ML estimates for real and hypothetical materials (not first-principles results).

compound  space group  method  formation energy [eV per atom]
Y2Pd12Fe7  P-3  ML-r²SCAN  -0.31
CaMn2N2  P-3m1  ML-r2SCANh  -0.80
Cu2BeSiS4  I-4  ML-HSE06+D3  -0.75
MgRu2Al3  P4/mmm  ML-r²SCAN  -0.55